Machine-learning estimates.

formula, functional, remark, ideal work of separation [J/m2]
Pb(001) on Li2CO3(001) (zabuyelite structure), ML-r2SCAN+rVV10, this method failed a lab check, 0.3
interface between Mo (110) and N-ended TaN (10−12) (tungsten carbide type), ML-r2SCAN+rVV10, this method failed a lab check, 3.7
interface between Ti (0001) and fluorite-type PbF2 (110), ML-r2SCAN+rVV10, this method failed a lab check, 3.2
interface between Al (001) and α-MoB-type MoB (112), ML-r2SCAN+rVV10, this method failed a lab check, 3.1